Provenance: each value below was estimated by a machine-learned model emulating the named method, and none was calculated or measured. Some random noise has been added.

The predicted pair binding energy (isolated defects minus complex) for neutral defects for a complex of aluminum-site tungsten and a missing oxygen atom in rhombohedral perovskite LAO, using ML-estimated HSE, is 0.47 eV.
The predicted pairing energy for neutral defects (energy released on pairing) for C on O's site next to interstitial B in Si2N2O (Cmc21), using ML-estimated HSE, is about 6.0 eV.
Property: binding energy (positive if they attract) (between neutral defects); system: tungsten in an interstitial position next to substitutional strontium on the hafnium site (W<sub>i</sub>–Sr<sub>Hf</sub>) in ferroelectric orthorhombic hafnium oxide; ML-estimated HSE value: about 5.6 eV.
Question: For a nearest-neighbor Cu_i–V_Si pair in zircon (ZrSiO4), what is the Eb (neutral pair from neutral constituents, positive means attraction) in ML-estimated HSE? Answer: about 9.3 eV.
[ML-estimated HSE] The pair binding energy for neutral defects (isolated defects minus complex) for P(O)–Mnᵢ in HfZrO₄ (hafnium zirconate) (No. 7, atomically ordered alloy) is 4.04 eV.
